{"compound": "Y2TeO6", "space_group": "P21", "method": "ML-r²SCAN, quasi-harmonic to first order", "direction-averaged linear expansion coefficient αL(300 K) computed with the r2SCAN functional [×10⁻⁶ K⁻¹]": 6.0}
{"compound": "K5Mo4SbO16", "space_group": "C2/c", "method": "ML-r²SCAN, quasi-harmonic to first order", "direction-averaged linear expansion coefficient αL(300 K) computed with the r2SCAN functional [×10⁻⁶ K⁻¹]": 19.8}
{"compound": "Ti12Al12FeCu8Ir3", "space_group": "P3m1", "method": "ML-r²SCAN, quasi-harmonic to first order", "direction-averaged linear expansion coefficient αL(300 K) computed with the r2SCAN functional [×10⁻⁶ K⁻¹]": 9.1}
{"compound": "MgZnTeS", "space_group": "R3m", "method": "ML-r²SCAN, quasi-harmonic to first order", "direction-averaged linear expansion coefficient αL(300 K) computed with the r2SCAN functional [×10⁻⁶ K⁻¹]": 7.2}
{"compound": "LaPd4Ga", "space_group": "Cmmm", "method": "ML-DFT (r2SCAN)", "mean linear CTE at 300 K [×10⁻⁶ K⁻¹]": 12.4}
{"compound": "La2Mn4O9", "space_group": "P-3c1", "method": "ML-r²SCAN, quasi-harmonic to first order", "direction-averaged linear expansion coefficient αL(300 K) computed with the r2SCAN functional [×10⁻⁶ K⁻¹]": 9.3}
{"compound": "Sr3InRhO6", "space_group": "R-3c", "method": "ML-DFT (r2SCAN)", "mean linear CTE at 300 K [×10⁻⁶ K⁻¹]": 11.1}
{"compound": "RaCuO2", "space_group": "P4/mmm", "method": "ML-r²SCAN, quasi-harmonic to first order", "direction-averaged linear expansion coefficient αL(300 K) computed with the r2SCAN functional [×10⁻⁶ K⁻¹]": 13.9}
{"compound": "B6CO11", "space_group": "P-62c", "method": "ML-r²SCAN, quasi-harmonic to first order", "direction-averaged linear expansion coefficient αL(300 K) computed with the r2SCAN functional [×10⁻⁶ K⁻¹]": 5.9}
{"compound": "Be4Ta2O9", "space_group": "Pmc21", "method": "ML-DFT (r2SCAN)", "mean linear CTE at 300 K [×10⁻⁶ K⁻¹]": 4.2}
{"compound": "Pd7SbAs2", "space_group": "I4/mmm", "method": "ML-DFT (r2SCAN)", "mean linear CTE at 300 K [×10⁻⁶ K⁻¹]": 14.2}
{"compound": "RaLa2S4", "space_group": "Fd-3m", "method": "ML-r²SCAN, quasi-harmonic to first order", "direction-averaged linear expansion coefficient αL(300 K) computed with the r2SCAN functional [×10⁻⁶ K⁻¹]": 6.8}